- Y4Rh9As5 in R-3m: ML-DFT (r2SCAN) dip position in the reflection spectrum 494 nm
- ZnCuTiO(PO4)2 in Pnma: ML-r2SCAN+U shifted to the HSE06 gap threshold energy for direct absorption of 1 per micrometer 4.21 eV